Bi4Al2S9 [C2/m]
functional: ML-DD-r2SCANH with spin-orbit coupling
predicted band gap: 1.68 eV

Sc3B3N [Cmcm], (151)-oriented surface
functional: ML-DFT-r2SCAN
work function: 3.23 eV

Lu2Hf3Si4 [Pnma], (001)-oriented surface
functional: ML-DFT-r2SCAN
work function: 3.74 eV

Ba0.5Pb0.5SnO3/Y0.5Bi0.5ScO3, coherently strained to (001)-oriented KTa0.25Nb0.75O3
functional: an ML model of a dielectric-dependent hybrid + SOC
remark: this method failed a lab check
hole barrier from the first layer into the second: -0.85 eV